Source of all values: a machine-learned model estimating the named method's output, not calculations or measurements. Some random noise has been added.

With the ML-estimated r2SCAN functional, the interface segregation energy for substitutional Zn on the Si site at an interface site in the TaV₂/Si (110) stack (remark: an idealized interface) works out to about -1.9 eV.
The ML-estimated r2SCAN number for the segregation energy per dopant atom of the NiGa (CsCl type)/Ge (001) heterointerface hosting S substituting for Ge (remark: an idealized interface) is about -2.2 eV.
Evaluating the binding energy (positive if they attract) (between neutral defects) for H on O's site next to In on Y's site in cubic Y2O3 (Ia-3) with ML-estimated HSE06 gives 0.36 eV.
The entry for Al on Ge's site next to interstitial Ti in diamond-cubic Ge (Fd-3m) records the ML-estimated HSE06 pair binding energy (> 0 is attractive) for neutral defects as 1.4 eV.
In ML-estimated HSE06, the complex binding energy (energy released on pairing) for neutral pair from neutral constituents associated with Co_i–Fe_i in rutile titanium(IV) oxide is -0.5 eV.
The ML-estimated r2SCAN segregation energy (dopant energy at the best interface site minus that inside the semiconductor) for Zr at an interstitial site at the junction of PtGe and Si (001) (remark: an idealized interface) is -2.9 eV.
The ML-estimated r2SCAN value of the segregation energy for a single N interstitial at the buried interface of GdSi (FeB type)-covered SiGe (110) (remark: an idealized interface) is -3.7 eV.
